These calculated values have been blurred a little, so none is exact.

For Ru migration by the vacancy mechanism in Ti (P63/mmc, hcp, on Ti's site, paired with a vacancy of Ti), approximate r2SCAN gives the migration barrier (in all three dimensions) as about 0.81 eV.
The segregation energy at the deepest site for Sn in Ag at 500 K, according to approximate r2SCAN, is -0.30 eV.
The approximate r2SCAN data give the segregation energy (from the interior of Si0.75Ge0.25) for Sb in place of Ge or Si at the interface of Si on Si0.75Ge0.25(001) (1.66×10¹⁴ per cm²) (remark: the alloy is an ordered stand-in) as about 0.0 eV.
If approximate r2SCAN is used for Te substituting for As or P at the In0.5Ga0.5As/InP(001) interface (0.72×10¹⁴ atoms/cm²), the resulting segregation energy (from the interior of InP) is -0.1 eV.
In approximate r²SCAN with HSE06 band edges, the hole barrier associated with Y3Si5 on Si(001), with segregated La (remark: this method failed its lab check) is 1.2 eV.
As for vacancy-mediated vanadium diffusion on the Rh sublattice in metallic rhodium, the migration barrier (in all three dimensions) with approximate r2SCAN comes out at 1.61 eV.
With approximate r2SCAN, the segregation energy (from the interior of Si) for gallium occupying Ge or Si lattice sites at the interface of Si0.75Ge0.25 on (001)-oriented silicon (0.84×10¹⁴ atoms/cm²) (remark: the alloy is an ordered stand-in) is -0.12 eV.
The shift of the band offsets (GaAs less Ge) obtained with approximate HSE06 for Si_Ge at the GaAs/Ge(110) heterointerface (1.46×10¹⁴ atoms/cm²) is about 0.00 eV.
The approximate r2SCAN data give the vacancy formation energy for Mo migration by the vacancy mechanism in Ir (Fm-3m, fcc, on Ir's site, paired with a vacancy of Ir) as 1.68 eV.
Approximate r2SCAN predicts the lowest energy found relative to the nearest pair (charge -3, 5.67 Å apart) for a v_Zn-Li_Zn pair in zinc(II) selenide (remark: Li_Zn–v_Zn can rearrange into a lower defect) to be -0.30 eV.
Q: What is the approximate HSE06 binding energy (positive if they attract) (between neutral defects) for a N_O-F_O pair in hafnium dioxide (No. 29)? A: about 4.08 eV.
For the activation energy of diffusion of migration of the Sn_Ru–v_Ru pair in ruthenium metal, approximate r2SCAN yields about 4.87 eV.
Approximate HSE06 valence band offset (Al0.25Ga0.75N less GaN) for the interface of Al0.25Ga0.75N on GaN(0001): about -0.17 eV.
This section concerns Ga for Si in plane 2 (site 6, with 2 Ti and 4 Si as neighbours) at a contact of amorphous Ti0.50Si0.50 on Si, wide sample 3, whose segregation energy from the bulk in approximate r²SCAN (VASP, unrelaxed) is -0.9 eV.
Applied to Se for Si in plane 1 (site 1, with 1 Mo and 4 Si as neighbours) at a contact of amorphous Mo0.33Si0.67 on Si, sample 1, approximate HSE06+SOC gives the shift of the electron barrier as 0.33 eV.
In the case of Se_Ge or Se_Si at the Si0.5Ge0.5/Ge(001) heterointerface (1.55×10¹⁴ atoms/cm²) (remark: the alloy is an ordered stand-in), the segregation energy (from the interior of Ge) from approximate HSE06 is -0.23 eV.
The approximate r²SCAN+rVV10 with HSE06 band edges prediction for the electron barrier from the lower sheet into the upper of GeI2 on BiITe is 0.5 eV.
